Surrogate-model predictions

ML-HSE06 predicts that a nearest-neighbor pair of Ta substituting for Hf and substitutional Li on the Hf sublattice in monoclinic HfO2 [P21/c] has a binding energy for E_F pinned at mid-gap of 0.94 eV.

ML-estimated HSE06 gives substitutional B on the Si site as a nearest neighbour of the F-on-C substitution in 4H-SiC a fixed-charge binding energy (q = +2) of 3.14 eV.

ML-predicted HSE06 gives substitutional In on the Ge site in the first coordination shell of the Cl_i defect in diamond-cubic Ge [Fd-3m] a binding energy (positive if they attract) (Fermi level at the valence band's top) of 0.59 eV.

ML-estimated HSE06 predicts that the 1NN complex of a single Zr atom replacing Ga with the Ga_i defect in wurtzite GaN [P63mc] has a binding energy (attraction positive) for Zr_Ga(+1) + Ga_i(+1) + e⁻ → Zr_Ga–Ga_i(+1) of 0.38 eV.

estimated HSE06 predicts that a B atom occupying a Si site beside an As_Si substitution in α-quartz SiO2 has a complex binding energy, As_Si(+1) + B_Si(0) → As_Si–B_Si(+1) of 0.28 eV.

ML-predicted HSE06 predicts that an interstitial H atom next to W on the Zr sublattice in m-ZrO2 has a pair binding energy at total charge -2 of 0.04 eV.

ML-estimated HSE06 gives an empty Hf lattice site paired with an interstitial Li atom at nearest-neighbour distance in HfZrO4 [Pc] (an ordered alloy) a binding energy (Fermi level at the host's own trapped hole's level) of 1.74 eV.